ML estimates for possibly hypothetical materials:

ML-r2SCAN+rVV10 with HSE06 band edges gives CuZn(110) on Al2SiO5(001) (andalusite structure) an electron barrier of 3.5 eV.

ML-HSE06 hybrid DFT gives a Sc monovacancy (VSc) in LaSc<sub>3</sub>O<sub>6</sub> (Ia-3, no. 206) (remark: further charges may be stable) a transition level above valence band (+1/0) of 1.0 eV.

ML-r2SCAN+rVV10 gives Fm-3m calcium(111)/C2/c niobium pentoxide (100) (remark: this method failed a lab check) a work of separation of 3.1 J/m².

ML-r2SCAN meta-GGA predicts that amorphous Hf<sub>0.66</sub>Ti<sub>0.25</sub>Si<sub>0.09</sub>O<sub>2</sub> (remark: a learned potential made the glass) has a static dielectric constant of 19.